Calculated results with some random noise added

approximate HSE06 gives S hopping via vacancies in BeO (P63mc) (wurtzite, on O's site, paired with a vacancy of O, charge 0) (remark: At the highest saddle the closed shell isn't the lowest electronic state) an activation energy for migration (within the (0 0 1) plane) of 5.61 eV.
approximate HSE06 predicts that In interstitial [+3] in ZrSiO4 (zircon-type) has a migration energy (along [0 0 1]) of 0.71 eV.